Estimated by a model fitted to DFT

surrogate r²SCAN+rVV10 gives monoclinic Ba3As14(010)/rhombohedral boron(11-20) a work of separation of 1.46 J/m².